Task: estimate the ML-r2SCAN with hybrid band edges result for a 4H-SiC channel with an amorphous Ti$_{0.7}$Mg$_{0.3}$O$_{1.7}$ dielectric (remark: a learned potential made the glass; this method failed a lab check).
Answer: conduction band discontinuity (Ti$_{0.7}$Mg$_{0.3}$O$_{1.7}$ relative to 4H-SiC) -0.30 eV

Q: What does ML-r2SCAN+rVV10 give for Ga$_{2}$SbSeI$_{6}$Cl (Cc, monoclinic) (for T = 300 K)?
A: The κ$_{lat}$ without phonon-isotope scattering is 0.261 W/(m·K).